Rough figures, taken from calculations and perturbed at random

crystal & space group & case & theory & remark & result \\
\hline
wurtzite AlN & - & Mg substituting for Al in the first coordination shell of the Zr-on-Al substitution & approximate HSE06 & - & binding energy (attraction positive) for Mg_Al(0) + Zr_Al(+1) → Mg_Al–Zr_Al(+1) 0.61 eV \\
beta-Ga2O3 & - & Zr at a site normally held by Ga in the first coordination shell of Li substituting for Ga & approximate HSE06 & - & binding energy (positive if they attract) (Fermi level at the host's own trapped hole's level) -0.44 eV \\
c-Si & - & H atom at an interstitial site beside C on the Si site & approximate HSE06 & - & pair binding energy for a Fermi level at the conduction band's bottom 0.48 eV \\
InGaZnO4 & P2/m & one H atom in an interstitial position in the first coordination shell of N at a site normally held by O, an ordered alloy & approximate HSE06 & N_O–H_i(+5) may not be converged; N_O(+5) may not be converged & binding energy with the Fermi level at the valence band's top -1.83 eV \\
rutile GeO2 & P42/mnm & Ge monovacancy and the O vacancy side by side & approximate HSE06 & the host may rearrange around v_Ge–v_O(+1); v_Ge–v_O can rearrange into a lower defect; the host may rearrange around v_Ge(-1); v_Ge can rearrange into a lower defect & binding energy for v_Ge(-1) + v_O(+2) → v_Ge–v_O(+1) 2.86 eV \\
beta-Si3N4 & - & nearest-neighbor pair of Si replacing a N atom and Hf at a Si site & approximate HSE06 & - & fixed-charge binding energy for Hf_Si(-1) + Si_N(-1) → Hf_Si–Si_N(-2) 0.35 eV \\
C & Fd-3m & N_C-P_C complex & approximate HSE06 & - & energy released by the reaction N_C(+1) + P_C(+1) → N_C–P_C(+2) -0.54 eV \\
4H-SiC & - & Be at a Si site paired with a H atom at an interstitial site & approximate HSE06 & - & binding energy when E_F lies at the valence band's top 2.21 eV \\
monoclinic HfO2 & - & vacancy left by a missing Hf atom in the first coordination shell of W on the Hf sublattice & approximate HSE06 & the host may rearrange around W_Hf–v_Hf(+1); W_Hf–v_Hf can rearrange into a lower defect; the host may rearrange around v_Hf(-1) & fixed-charge binding energy (q = +1) 1.13 eV \\
quartz (SiO2) & P3221 & extra Li atom between lattice sites with an empty Si lattice site as its nearest neighbour & approximate HSE06 & the host may rearrange around v_Si–Li_i(0) & stabilization energy of the pair in v_Si(-1) + Li_i(+1) → v_Si–Li_i(0) 2.16 eV \\
wurtzite GaN & P63mc & Sc on Ga's site next to Si on Ga's site & approximate HSE06 & - & binding energy for all-neutral constituents 0.2 eV \\
sapphire (Al2O3) & - & C at a site normally held by O and a single F atom replacing O side by side & approximate HSE06 & C_O–F_O(+5) may not be converged; the host may rearrange around C_O–F_O(+5); C_O(+4) may not be converged & association energy for C_O(+4) + F_O(+1) → C_O–F_O(+5) -1.11 eV \\
hexagonal BN & - & C_B-O_N pair & approximate HSE06 & - & complex binding energy for total charge 0 1.71 eV \\
litharge-type SnO & - & nearest-neighbor pair of Y on the Sn site and In in place of one Sn atom & approximate HSE06 & - & binding energy (positive if they attract) (Fermi level at the conduction band's bottom) 0.12 eV \\
HfZrO4 & Pc & Al on Zr's site next to C on O's site, an ordered alloy & approximate HSE06 & the host may rearrange around Al_Zr–C_O(+5); Al_Zr–C_O(+5) may not be converged; the host may rearrange around Al_Zr(+1); the host may rearrange around C_O(+6); C_O(+6) may not be converged & equilibrium binding energy at the host's own trapped hole's level 1.67 eV \\
monoclinic ZrO2 & - & nearest-neighbor pair of Y on the Zr site and a Ti_Zr substitution & approximate HSE06 & - & binding energy of the pair in charge state -1 0.42 eV \\
diamond-cubic Ge & - & interstitial H atom directly beside C occupying one Ge site & approximate HSE06 & - & charge-conserving binding energy for C_Ge(0) + H_i(-1) → C_Ge–H_i(-1) 1 eV \\
bixbyite In2O3 & - & nearest-neighbour pair of substitutional Mg on the In site and one F atom in place of a host O atom & approximate HSE06 & - & binding energy (positive if they attract) (Fermi level at mid-gap) 0.57 eV \\
MgO & Fm-3m & Al on Mg's site next to B on Mg's site & approximate HSE06 & Al_Mg–B_Mg(-3) can rearrange into a lower defect; Al_Mg–B_Mg(-3) has rearranged away from the named sites; the host may rearrange around Al_Mg–B_Mg(-3); some electrons of Al_Mg–B_Mg(-3) may be the host's own; Al_Mg–B_Mg can rearrange into a lower defect; some electrons of B_Mg(-2) may be the host's own & pair binding energy (Al_Mg(+1) + B_Mg(-2) + 2 e⁻ → Al_Mg–B_Mg(-3)) 1.87 eV \\
wurtzite ZnO & - & S on the O sublattice adjacent to H at an interstitial site & approximate HSE06 & - & binding energy (Fermi level at the conduction band's bottom) -0.15 eV \\
SiGe, ordered as zinc blende (the real alloy is random) & - & first-neighbour pair formed by substitutional B on the Si site and a single Si vacancy & approximate HSE06 & B_Si–v_Si can rearrange into a lower defect; B_Si(-1) can rearrange into a lower defect & fixed-charge binding energy (q = -2) -0.26 eV \\
zircon, ZrSiO4 & - & nearest-neighbour pair of P at a site normally held by Si and the V_Zr defect & approximate HSE06 & P_Si–v_Zr can rearrange into a lower defect; v_Zr(-4) may not be converged & binding energy (positive if they attract) (P_Si(+1) + v_Zr(-4) → P_Si–v_Zr(-3)) 1.58 eV \\
rutile SnO2 & P42/mnm & Nb at a site normally held by Sn adjacent to the O monovacancy & approximate HSE06 & - & binding energy (positive if they attract) (Nb_Sn(+1) + v_O(0) → Nb_Sn–v_O(+1)) -0.47 eV \\
hafnon, HfSiO4 & - & V_O defect with N occupying one O site as its nearest neighbour & approximate HSE06 & - & reaction energy gain for N_O(0) + v_O(+2) → N_O–v_O(+2) 0.49 eV \\